Q: What does ML-r2SCAN give for crystalline Nb3TiC4 on amorphous HfSiO4 (remark: a learned potential made the glass; this method failed a lab check)?
A: The effective work function is 4.49 eV.

Task: estimate the ML-r2SCAN result for TiNb on amorphous HfSiO4 (remark: a learned potential made the glass; this method failed a lab check).
Answer: effective work function 4.03 eV

Task: estimate the ML-r2SCAN result for a LaZn electrode on amorphous HfO2 (remark: a learned potential made the glass; this method failed a lab check).
Answer: effective work function 3.32 eV

Q: What does ML-r2SCAN give for a FePt electrode on amorphous ZrO2, with 4.5 O/nm² at the interface (remark: a learned potential made the glass; this method failed a lab check)?
A: The effective work function is 5.21 eV.

Q: What does ML-r2SCAN give for a crystalline Pd3Ir electrode on amorphous ZrO2 (remark: a learned potential made the glass; this method failed a lab check)?
A: The effective work function is 4.99 eV.

Q: What does ML-r2SCAN give for crystalline WC on amorphous SiO2 (remark: a learned potential made the glass; this method failed a lab check)?
A: The effective work function is 4.24 eV.

Q: What does ML-r2SCAN give for a V3Cd electrode on amorphous Al2O3 (remark: a learned potential made the glass; this method failed a lab check)?
A: The effective work function is 3.85 eV.

Task: estimate the ML-r2SCAN result for a Co3Mn electrode on amorphous HfO2 (remark: a learned potential made the glass; this method failed a lab check).
Answer: effective work function 4.22 eV

Q: What does ML-r2SCAN give for a crystalline Y3Ti electrode on amorphous SiO2 (remark: a learned potential made the glass; this method failed a lab check)?
A: The effective work function is 3.17 eV.

Task: estimate the ML-r2SCAN result for Ir3Zr on amorphous SiO2 (remark: a learned potential made the glass; this method failed a lab check).
Answer: effective work function 4.28 eV

Task: estimate the ML-r2SCAN result for PtW on amorphous Al2O3 (remark: a learned potential made the glass; this method failed a lab check).
Answer: effective work function 4.72 eV

Task: estimate the ML-r2SCAN result for HfSi on amorphous ZrO2 (remark: a learned potential made the glass; this method failed a lab check).
Answer: effective work function 3.77 eV

Q: What does ML-r2SCAN give for Ti3Nb on amorphous ZrO2 (remark: a learned potential made the glass; this method failed a lab check)?
A: The effective work function is 3.78 eV.

Task: estimate the ML-r2SCAN result for a Zr3Ga electrode on amorphous Al2O3, with 7 O/nm² at the interface (remark: a learned potential made the glass; this method failed a lab check).
Answer: effective work function 3.67 eV

Task: estimate the ML-r2SCAN result for an Ag3Pd electrode on amorphous SiO2 (remark: a learned potential made the glass; this method failed a lab check).
Answer: effective work function 4.08 eV

Task: estimate the ML-r2SCAN result for PtSr on amorphous HfSiO4 (remark: a learned potential made the glass; this method failed a lab check).
Answer: effective work function 3.70 eV

Q: What does ML-r2SCAN give for a CoIn electrode on amorphous ZrO2 (remark: a learned potential made the glass; this method failed a lab check)?
A: The effective work function is 4.04 eV.

Q: What does ML-r2SCAN give for a Ta3Tc electrode on amorphous SiO2 (remark: a learned potential made the glass; this method failed a lab check)?
A: The effective work function is 4.03 eV.

Q: What does ML-r2SCAN give for crystalline TaVN2 on amorphous HfO2 with 7 O/nm² between them (remark: a learned potential made the glass; this method failed a lab check)?
A: The effective work function is 5.21 eV.

Task: estimate the ML-r2SCAN result for a Tl3Sn electrode on amorphous Al2O3, with 4.5 O/nm² at the interface (remark: a learned potential made the glass; this method failed a lab check).
Answer: effective work function 4.87 eV

Task: estimate the ML-r2SCAN result for a largely disordered Ni3Zr electrode on amorphous Al2O3, with 7 O/nm² at the interface (remark: a learned potential made the glass; this method failed a lab check).
Answer: effective work function 4.35 eV

Task: estimate the ML-r2SCAN result for crystalline NiN on amorphous SiO2 (remark: a learned potential made the glass; this method failed a lab check).
Answer: effective work function 4.33 eV

Q: What does ML-r2SCAN give for IrTa on amorphous SiO2 (remark: a learned potential made the glass; this method failed a lab check)?
A: The effective work function is 4.18 eV.

Task: estimate the ML-r2SCAN result for a TiZr electrode on amorphous ZrO2, with 4.5 O/nm² at the interface (remark: a learned potential made the glass; this method failed a lab check).
Answer: effective work function 3.59 eV

Task: estimate the ML-r2SCAN result for a Nb3In electrode on amorphous HfO2 (remark: a learned potential made the glass; this method failed a lab check).
Answer: effective work function 3.86 eV

Q: What does ML-r2SCAN give for a RuMo electrode on amorphous HfSiO4 (remark: a learned potential made the glass; this method failed a lab check)?
A: The effective work function is 4.29 eV.

Task: estimate the ML-r2SCAN result for crystalline V3MoN4 on amorphous HfO2 with 7 O/nm² between them (remark: a learned potential made the glass; this method failed a lab check).
Answer: effective work function 5.57 eV

Q: What does ML-r2SCAN give for a NbRh electrode on amorphous HfO2 (remark: a learned potential made the glass; this method failed a lab check)?
A: The effective work function is 3.96 eV.

Q: What does ML-r2SCAN give for a Ba3Cd electrode on amorphous HfO2 (remark: a learned potential made the glass; this method failed a lab check)?
A: The effective work function is 3.23 eV.

Task: estimate the ML-r2SCAN result for a Ni3Lu electrode on amorphous Al2O3 (remark: a learned potential made the glass; this method failed a lab check).
Answer: effective work function 3.88 eV

Q: What does ML-r2SCAN give for a largely disordered Zr3Ba electrode on amorphous ZrO2 (remark: a learned potential made the glass; this method failed a lab check)?
A: The effective work function is 3.49 eV.

Task: estimate the ML-r2SCAN result for a crystalline V3Mo electrode on amorphous Al2O3, with 7 O/nm² at the interface (remark: a learned potential made the glass; this method failed a lab check).
Answer: effective work function 4.36 eV